In place of calculations or measurements, all entries below give a machine-learned model's estimate of what the named method would yield. Some random noise has been added.

In the case of the complex formed when the H interstitial joins a vacancy decorated with three C on adjacent substitutional sites in Si, the trap binding energy (last interstitial only, all species neutral, positive if trapped) from surrogate HSE06 is 3.3 eV.
The surrogate r2SCAN functional places the solute segregation energy (energy with the dopant at its preferred interface site less that with it in the semiconductor) for an extra Al atom between lattice sites in the interfacial region of Ir2Si/Si(110) (remark: an idealized interface) at -2.7 eV.
Our surrogate r2SCAN estimate of the relaxed separation energy per unit area for a layer of W(110) on a substrate of WO2(111) (tugarinovite structure) with 9.1 atoms/nm² of Ti sandwiched between them (remark: not checked against measurements) is 2.98 J/m2.
With the surrogate HSE06 functional, the total cluster binding energy for a vacancy decorated with two N and one Si on adjacent substitutional sites in germanium (remark: all defects neutral) works out to about 3.2 eV.
For the complex binding energy (sum of the two neutral formation energies minus that of the neutral pair) for the Cr-on-La substitution in the first coordination shell of an extra Mo atom between lattice sites in La2O3 (P-3m1), the surrogate HSE06 value is 3.5 eV.
The surrogate HSE06 data give the pair stabilization energy (energy saved by combining two neutral defects into a neutral complex) for interstitial Zr adjacent to B substituting for Ge in Ge (Fd-3m) as about 1.7 eV.
With surrogate r2SCAN, the interface segregation energy (referenced to the dopant inside the semiconductor, negative if the best interface site attracts it) for Sb occupying one Si site located at the Si(110)/Pt7Cu (relaxed from COD 9017665) boundary (remark: an idealized interface) is about -0.7 eV.
Checked the surrogate HSE06 pair binding energy for the Be-on-B substitution adjacent to an empty As lattice site in zinc-blende BAs (remark: all defects neutral) and got 1.7 eV.
Within surrogate HSE06, the pairwise binding energy for the first-neighbour pair formed by substitutional C on the Ge site and a single Zn interstitial in Ge (Fd-3m) (remark: all defects neutral) comes to 0.5 eV.
Entry for substitutional W on the Ga site directly beside Bi occupying one N site in GaN (P63mc): surrogate HSE06 defect binding energy (pair and separate parts all uncharged, positive means bound) = 0.9 eV.
For an interstitial W atom at the Er/Si(111) interface (remark: an idealized interface), we find the surrogate r2SCAN interface segregation energy to be -1.4 eV.
Estimated pair stabilization energy (energy saved by combining two neutral defects into a neutral complex) for a pair of adjacent defects in anatase TiO2 comprising Ge occupying one Ti site and the C_i defect (surrogate HSE06): 0.2 eV.
In surrogate HSE06, the pair binding energy associated with a complex of one Ca atom in place of a host Mo atom and the Bi-on-Mo substitution at nearest-neighbour separation in monolayer MoSe2 (remark: all defects neutral) is 1.0 eV.
Entry for an overlayer of Al(111) on MoO2(010) (tugarinovite structure) with F at 1.25 monolayer coverage at the buried interface (remark: this method has passed no lab check, and failed one on pairs that react): surrogate r2SCAN+rVV10 interfacial work of separation (both surfaces relaxed, impurity retained by the one that binds it more strongly) = 2.7 J/m2.
In the case of the Cl_i defect trapped at an empty Zr lattice site in ZrO2 (P21/c) (remark: all defects neutral), the pairwise binding energy from surrogate HSE06 is about 5.51 eV.
What does surrogate HSE06 give for the defect-pair binding energy (all species neutral, positive for attraction) of the Sr-on-Ge substitution adjacent to Mg on the Ge sublattice in GeO2 (P42/mnm)? about 0.0 eV.
